Estimates for ideal, clean interfaces

ML-predicted r2SCAN+rVV10 predicts that CuAu-I-type MnPt(101) on a monoclinic Sc2Si2O7(110) substrate (remark: this method failed a lab check: work of separation) has an ideal work of separation (W_sep) of 0.91 J/m^2.